Surrogate-model predictions

Task: estimate the estimated HSE06 result for a vacancy on the Al sublattice next to substitutional Ba on the Al site in wurtzite AlN (space group P63mc).
Answer: association energy for Ba_Al(-1) + v_Al(-3) → Ba_Al–v_Al(-4) -0.3 eV

Q: What does ML-predicted HSE06 give for substitutional Lu on the Hf sublattice next to an O_i interstitial in monoclinic HfO2?
A: The binding energy of the pair in charge state +2 is 0.68 eV.

Task: estimate the ML-predicted HSE06 result for a nearest-neighbor pair of Sn on the Al site and substitutional Si on the Al sublattice in zinc-blende AlAs (space group F-43m).
Answer: binding energy (positive if they attract) (Si_Al(+1) + Sn_Al(+1) + e⁻ → Si_Al–Sn_Al(+1)) -0.21 eV

Task: estimate the ML-HSE06 result for a manganese atom occupying an yttrium site beside hafnium replacing an yttrium atom in cubic Y2O3 (space group Ia-3).
Answer: charge-conserving binding energy for Hf_Y(+1) + Mn_Y(-1) → Hf_Y–Mn_Y(0) 0.44 eV

Task: estimate the surrogate HSE06 result for the nearest-neighbour configuration of the Sn-on-Zn substitution and Sn occupying one Ga site in InGaZnO4 (space group P2/m) (an ordered alloy).
Answer: binding energy (positive if they attract) (Sn_Ga(+1) + Sn_Zn(+1) + e⁻ → Sn_Ga–Sn_Zn(+1)) -0.27 eV

Q: What does surrogate HSE06 give for a complex of Sb on the Si site and a Si atom occupying a Hf site in HfSiO4 (space group I41/amd)?
A: The charge-conserving binding energy for Sb_Si(-1) + Si_Hf(-2) → Sb_Si–Si_Hf(-3) is 0.82 eV.

Task: estimate the surrogate HSE06 result for the Zr-on-Zn substitution paired with P on the Zn sublattice at nearest-neighbour distance in ZnTe (space group F-43m).
Answer: reaction energy gain for P_Zn(-1) + Zr_Zn(+2) → P_Zn–Zr_Zn(+1) 0.93 eV

Q: What does ML-predicted HSE06 give for the 1NN complex of the Ta-on-In substitution with Ta at a site normally held by In in zinc-blende InP?
A: The fixed-charge binding energy (q = +4) is -1.19 eV.

Q: What does estimated HSE06 give for a complex of rhenium at a silicon site and a Si_i interstitial in α-quartz SiO2?
A: The binding energy (positive if they attract) (Re_Si(0) + Si_i(+1) → Re_Si–Si_i(+1)) is 3.03 eV.

Q: What does surrogate HSE06 give for the Cu_i defect and S occupying one C site side by side in C (space group Fd-3m)?
A: The stabilization energy of the pair in S_C(+1) + Cu_i(0) → S_C–Cu_i(+1) is 2.28 eV.

Q: What does surrogate HSE06 give for the B_Si-Fe_C complex in 3C-SiC?
A: The equilibrium binding energy at mid-gap is 2.3 eV.

Q: What does estimated HSE06 give for the W_Sc-Cr_i complex in cubic Sc2O3 (space group Ia-3)?
A: The binding energy of the pair in charge state -3 is 1.55 eV.

Task: estimate the estimated HSE06 result for Cd on Zn's site next to interstitial C in zincite (ZnO).
Answer: association energy for Cd_Zn(0) + C_i(+2) → Cd_Zn–C_i(+2) 0.3 eV

Task: estimate the surrogate HSE06 result for the In_Zr-Li_i pair in m-ZrO2.
Answer: binding energy associated with In_Zr(0) + Li_i(+1) → In_Zr–Li_i(+1) 0.26 eV

Q: What does ML-estimated HSE06 give for an As atom occupying a N site next to Si in place of one N atom in wurtzite GaN (space group P63mc)?
A: The complex binding energy, As_N(0) + Si_N(0) → As_N–Si_N(0) is 0.56 eV.

Q: What does ML-estimated HSE06 give for Se on O's site next to a vacancy of La in A-La2O3?
A: The complex binding energy, Se_O(+2) + v_La(-3) → Se_O–v_La(-1) is 2.68 eV.

Q: What does surrogate HSE06 give for a nearest-neighbor pair of a copper atom at an interstitial site and sodium in place of one aluminum atom in α-Al2O3?
A: The pair binding energy (Na_Al(-2) + Cu_i(+1) → Na_Al–Cu_i(-1)) is 1.26 eV.

Q: What does ML-HSE06 give for an extra, interstitial fluorine atom beside iron at a gallium site in β-Ga2O3?
A: The binding energy with pair and constituents neutral is 0.28 eV.

Task: estimate the ML-HSE06 result for As replacing a Si atom next to a Li_i interstitial in Si2N2O (space group Cmc21).
Answer: complex binding energy for total charge 0 1.58 eV

Task: estimate the ML-predicted HSE06 result for a nearest-neighbor pair of a V_Ge vacancy and Be on the Si site in SiGe, ordered as zinc blende (the real alloy is random).
Answer: binding energy of the pair in charge state -2 0.59 eV

Task: estimate the ML-HSE06 result for interstitial Fe next to Y on the Hf sublattice in HfZrO4 (space group Pc) (an ordered alloy).
Answer: pair binding energy at total charge 0 0.31 eV

Q: What does estimated HSE06 give for a complex of Cu substituting for Ga and a Cu interstitial in zinc-blende GaP (space group F-43m)?
A: The binding energy of the pair in charge state 0 is 0.87 eV.

Q: What does ML-estimated HSE06 give for a nearest-neighbor pair of substitutional nickel on the molybdenum sublattice and a carbon atom occupying a sulfur site in molybdenite (MoS2) (space group P63/mmc)?
A: The charge-neutral pair binding energy is 0.72 eV.

Q: What does surrogate HSE06 give for C on Ca's site next to interstitial Cl in CaF2 (space group Fm-3m)?
A: The complex binding energy, C_Ca(-4) + Cl_i(-1) → C_Ca–Cl_i(-5) is 0.11 eV.